Output of a DFT surrogate (not first-principles results).

When molybdenum dioxide (−101) (tugarinovite type) covered by indium (101) is calculated with ML-r²SCAN+rVV10 (remark: this method failed a lab check), the W_sep is 0.67 J/m^2. We ran ML-r²SCAN+rVV10 on palladium silicide (10−11) (Fe2P type) covered by gold (111) (remark: this method failed a lab check) and found that its W_sep is 2.29 J/m^2. When gallium nitride (10−10) (wurtzite type) covered by vanadium (110) is calculated with ML-r²SCAN+rVV10 (remark: this method failed a lab check), the W_sep is 3.56 J/m^2. We ran ML-r²SCAN+rVV10 on B-terminated rhenium diboride (0001) (rhenium diboride type) covered by molybdenum (110) (remark: this method failed a lab check) and found that its W_sep is 4.77 J/m^2. When tantalum(V) nitride (110) (pseudobrookite type) covered by rhodium (001) is calculated with ML-r²SCAN+rVV10 (remark: this method failed a lab check), the W_sep is 2.57 J/m^2. We ran ML-r²SCAN+rVV10 on ruthenium monosilicide (110) (caesium chloride type) covered by CuZn (110) (remark: this method failed a lab check) and found that its W_sep is 2.99 J/m^2. When Zn(0001) on KBr(110) (rock salt structure) is calculated with ML-r²SCAN+rVV10 (remark: this method failed a lab check), the W_sep is 0.34 J/m^2. We ran ML-r²SCAN+rVV10 on Cu3Au(111) on Ti2N(101) (anti-rutile structure) (remark: this method failed a lab check) and found that its W_sep is 2.83 J/m^2. When tantalum nitride (001) (rock salt structure) covered by iron (110) is calculated with ML-r²SCAN+rVV10 (remark: this method failed a lab check), the W_sep is 3.48 J/m^2. When cadmium fluoride (110) (fluorite type) covered by magnesium (0001) is calculated with ML-r²SCAN+rVV10 (remark: this method failed a lab check), the W_sep is 1.82 J/m^2. When Rh(001) on MoSi2(101) (molybdenum disilicide structure) is calculated with ML-r²SCAN+rVV10 (remark: this method failed a lab check), the W_sep is 5.10 J/m^2. When silicon nitride (0001) (α-silicon nitride structure) covered by titanium nitride (001) is calculated with ML-r²SCAN+rVV10 (remark: this method failed a lab check), the W_sep is 1.91 J/m^2. When Pd(111) on CoSi(110) (FeSi structure) is calculated with ML-r²SCAN+rVV10 (remark: this method failed a lab check), the W_sep is 3.85 J/m^2. We ran ML-r²SCAN+rVV10 on TaN-terminated ditantalum nitride (10−11) (ε-Fe2N type) covered by magnesium (0001) (remark: this method failed a lab check) and found that its W_sep is 1.93 J/m^2. We ran ML-r²SCAN+rVV10 on Li(110) on Sr-ended SrVO3(001) (cubic perovskite structure) (remark: this method failed a lab check) and found that its W_sep is 1.10 J/m^2. When osmium diboride (210) (ruthenium diboride type) covered by molybdenum (110) is calculated with ML-r²SCAN+rVV10 (remark: this method failed a lab check), the W_sep is 4.52 J/m^2.